Surrogate-model predictions

1:2 ordered perovskite Ba3MgNb2O9(10-12) deposited on tetragonal ZnSnAs2(100) by ML-predicted r²SCAN+rVV10 -> work of separation 0.91 J m⁻²
Pbam Y4C5(110) on Fm-3m CeO2(111) by ML-predicted r²SCAN+rVV10 (remark: this method failed a lab check: work of separation) -> work of separation 2.41 J m⁻²
tetragonal PaAs2(001) deposited on cubic PbTiO3(100) by ML-predicted r²SCAN+rVV10 (remark: this method failed a lab check: work of separation) -> work of separation 1.28 J m⁻²
cubic MgAu(111) deposited on face-centered cubic Ni(100) by ML-predicted r²SCAN+rVV10 -> work of separation 2.98 J m⁻²
cubic TaIr3(100) deposited on tetragonal SrMoO4(101) by ML-predicted r²SCAN+rVV10 (remark: this method failed a lab check: work of separation) -> work of separation 0.97 J m⁻²
orthorhombic SrZrO3(010) deposited on tetragonal BaCu2O2(001) by ML-predicted r²SCAN+rVV10 -> work of separation 2.45 J m⁻²
R-3m Ti5Al2C3(0001) on F-43m GaAs(111)B by ML-predicted r²SCAN+rVV10 (remark: this method failed a lab check: work of separation) -> work of separation 3.65 J m⁻²
cubic Fe4N(111) deposited on rutile IrO2(101) by ML-predicted r²SCAN+rVV10 -> work of separation 4.81 J m⁻²
Hf(0001)/C(111) (diamond structure) stack by ML-predicted r²SCAN+rVV10 (remark: this method failed its lab check) -> work of separation 3.1 J m⁻²
rhombohedral NiS(11-20) deposited on orthorhombic Nb2B3(010) by ML-predicted r²SCAN+rVV10 -> work of separation 3.31 J m⁻²
cubic BaSnO3(110) deposited on monoclinic XeF4(10-2) by ML-predicted r²SCAN+rVV10 -> work of separation 2.35 J m⁻²
cubic LaN(100) deposited on orthorhombic As2O5(100) by ML-predicted r²SCAN+rVV10 -> work of separation 2.63 J m⁻²
orthorhombic PdSi(011) deposited on hexagonal BaAgP(10-10) by ML-predicted r²SCAN+rVV10 (remark: this method failed a lab check: work of separation) -> work of separation 1.23 J m⁻²
rhombohedral Ti2O3(0001) deposited on α-W(111) by ML-predicted r²SCAN+rVV10 -> work of separation 2.83 J m⁻²
CrB-type NiB(010) deposited on kesterite Cu2ZnGeTe4(100) by ML-predicted r²SCAN+rVV10 (remark: this method failed a lab check: work of separation) -> work of separation 1.25 J m⁻²
Pm-3n V3Ge(111) on P63/mmc AuSn(0001) by ML-predicted r²SCAN+rVV10 -> work of separation 3.19 J m⁻²
hexagonal Zn(0001) deposited on orthorhombic Mo2C(101) by ML-predicted r²SCAN+rVV10 -> work of separation 2.91 J m⁻²
tetragonal NbAs(001) deposited on rhombohedral CuRhO2(01-12) by ML-predicted r²SCAN+rVV10 (remark: this method failed a lab check: work of separation) -> work of separation 3.79 J m⁻²
cubic AlP(100) deposited on rhombohedral AlF3(01-12) by ML-predicted r²SCAN+rVV10 -> work of separation 0.62 J m⁻²
hexagonal Pt2Ge(10-10) deposited on marcasite-type NiSb2(010) by ML-predicted r²SCAN+rVV10 -> work of separation 2.02 J m⁻²
cubic CoSi(111) deposited on bcc Mo(110) by ML-predicted r²SCAN+rVV10 -> work of separation 4.9 J m⁻²
P6/mmm HfB2(11-20) on Pnma MoO3(100) by ML-predicted r²SCAN+rVV10 (remark: this method failed a lab check: work of separation) -> work of separation 2.84 J m⁻²
1T-PtTe2(0001) deposited on cubic OsSi(100) by ML-predicted r²SCAN+rVV10 (remark: this method failed a lab check: work of separation) -> work of separation 1.71 J m⁻²
cubic Ba3SnO(111) deposited on hexagonal Pr(0001) by ML-predicted r²SCAN+rVV10 -> work of separation 1.54 J m⁻²
Na(110)/InTaO4(−111) (wolframite type) stack by ML-predicted r²SCAN+rVV10 (remark: this method failed a lab check: a work of adhesion's change between two substrates) -> work of separation 1.49 J m⁻²
tetragonal ZrH2(101) deposited on trigonal SrMg2As2(0001) by ML-predicted r²SCAN+rVV10 (remark: this method failed a lab check: work of separation) -> work of separation 1.02 J m⁻²
Fm-3m Co(100) on Cmcm TiSi2(010) by ML-predicted r²SCAN+rVV10 -> work of separation 5.82 J m⁻²
cubic PbSe(110) deposited on tetragonal CdSnAs2(110) by ML-predicted r²SCAN+rVV10 -> work of separation 0.87 J m⁻²
cubic MgAg(100) deposited on cubic HfN(100) by ML-predicted r²SCAN+rVV10 -> work of separation 2.12 J m⁻²
orthorhombic VB(010) deposited on rhombohedral RbTmO2(0001) by ML-predicted r²SCAN+rVV10 (remark: this method failed a lab check: work of separation) -> work of separation 0.4 J m⁻²
TiO2(112) (I4_1/amd) deposited on monoclinic YTaO4(001) by ML-predicted r²SCAN+rVV10 -> work of separation 2.11 J m⁻²
L10 NbIr(101) deposited on trigonal Ho2O2Se(01-11) by ML-predicted r²SCAN+rVV10 (remark: this method failed a lab check: work of separation) -> work of separation 1.8 J m⁻²